Ni2ZrS (Cmcm) by ML-r2SCAN → electrical resistivity times electron mean free path (ρ·λ) for transport along the best axis 13.8 ×10⁻¹⁶ Ω m²
MnScO3 (Cc) by ML-r2SCAN → mean sound velocity vm 4.69 km s⁻¹
InZr2Se4 (C2/m) by ML-r2SCAN+rVV10 → reflectance (λ = 450 nm) 30.5 %
LiAgMnI4 (I-4) by ML-r2SCAN+U+rVV10 → largest gap in the phonon spectrum 115 cm^-1
Tl2Sr3Cl8 (P2/m) by ML-r2SCAN+U+rVV10 shifted to the HSE06 gap → direct optical absorption coefficient α at λ = 589 nm 0.0 per μm
SrLa2InO (P4/mmm) by ML-r2SCAN → Q_LSP (−ε′/ε″) at 633 nm 0.26
Ba2Ca2SbAu3 (I4/mmm) by ML-r2SCAN → cell volume per atom 30.2 Å3/atom
Hg2AgS2Br (R-3m) by ML-r2SCAN+rVV10 → mh (∥ ab) 1.26 m0